Surrogate-model predictions

MoTe2(001) (P2_1/m) with a LaGa2(10-12) (P6/mmm) overlayer
functional: ML-r²SCAN+rVV10
work of separation: 1.08 J/m²